Rough figures, taken from calculations and perturbed at random

Crystal  Space group  System  Method  Remark  Result
HfZrO4 (hafnium zirconium oxide)  Pc, #7  Ta_Hf-O_i pair, ordered alloy phase  approximate hybrid DFT (HSE06)  the host may rearrange around Ta_Hf–O_i(-3); the host may rearrange around Ta_Hf–O_i(-4); some electrons of Ta_Hf–O_i(-4) may be the host's own  E_CBM - E(−3/−4) 0.11 eV
theta-Al2O3  -  N_O-V_Al pair  approximate hybrid DFT (HSE06)  N_O–v_Al can rearrange into a lower defect  E_CBM - E(+1/0) 4.4 eV